ilmenite-type CaSnO$_3$ (01$\bar{1}$2) on tetragonal InGaAs$_2$ (100) [zincblende (110)]
functional: ML-r²SCAN+rVV10
remark: this method failed a lab check
work of separation: 0.86 J/m²

cubic ZrC (100) on cubic CaSe (100)
functional: ML-r²SCAN+rVV10
remark: this method failed a lab check
work of separation: 0.63 J/m²

cubic Rb$_2$Se (111) on hexagonal ScAl$_3$C$_3$ (10$\bar{1}$0)
functional: ML-r²SCAN+rVV10
remark: this method failed a lab check
work of separation: 0.51 J/m²

P42/mnm MoO2(101) on Cmcm YSi(001), fit 2
functional: ML-r²SCAN+rVV10
remark: this method failed a lab check
work of separation: 2.14 J/m²